These calculated values have been blurred a little, so none is exact.

[approximate HSE06] The (−2/−4) charge transition level above the VBM for substitutional Ca on the Hf site adjacent to substitutional Mg on the Hf site in monoclinic HfO$_2$ (No. 14) (remark: the host may rearrange around Ca_Hf–Mg_Hf(-2); Ca_Hf–Mg_Hf(-4) may not be converged) is about 1.76 eV.
Within the approximate r2SCAN approximation, the solute segregation energy ΔE$_{seg}$ referenced to a bulk-like site in Ge for interstitial fluorine at the interface of germanium grown on (001)-oriented silicon (0.84 x 10^14 cm^-2) takes the value -0.08 eV.
With the approximate PBE0 functional, the metastable (−2/−3) charge transition level above the VBM for an O vacancy defect in wurtzite BeO works out to about 9.7 eV.
Based on approximate r2SCAN+rVV10 with HSE06 band edges, the φ$_{Bn}$ for monolayer SnSe2 on Os(10-10) (remark: the sheet didn't stay whole; this method failed a lab check: a barrier's change between two contacts, against spectra) is estimated at 0.57 eV.
If approximate HSE06 is used for a S vacancy defect adjacent to interstitial H in molybdenite (MoS$_2$) (No. 194), the resulting binding energy of the complex for neutral pair from neutral constituents (energy released on pairing) is about 2.0 eV.
For Pb substituting for Si at the interface between GaP and the Si(001) substrate (1.69 x 10^14 cm^-2), the approximate r2SCAN energy difference ΔE for Si-site substitution in bulk-like Si, measured from the main interface site is 0.05 eV.
[approximate r2SCAN+rVV10 with HSE06 band edges] The φ$_{Bn}$ for cubic YZn(100) on top of cubic Ge(100) (remark: this method failed a lab check: a barrier's change between two metals on one substrate) is about 0.97 eV.
